crystal	theory	remark	result
GaP<sub>0.1875</sub>As<sub>0.8125</sub>/Al<sub>0.25</sub>In<sub>0.75</sub>P heterostructure, pseudomorphic on GaAs(110)	ML-HSE06 + spin-orbit coupling	this method failed a lab check	hole barrier from GaAs<sub>0.8125</sub>P<sub>0.1875</sub> into In<sub>0.75</sub>Al<sub>0.25</sub>P 0.39 eV
InP<sub>0.3125</sub>As<sub>0.6875</sub>/AlSb<sub>0.6875</sub>As<sub>0.3125</sub> heterostructure, pseudomorphic on In<sub>0.25</sub>Al<sub>0.75</sub>As(001)	ML-HSE06 + spin-orbit coupling	this method failed a lab check	hole barrier from InAs<sub>0.6875</sub>P<sub>0.3125</sub> into AlAs<sub>0.3125</sub>Sb<sub>0.6875</sub> -0.26 eV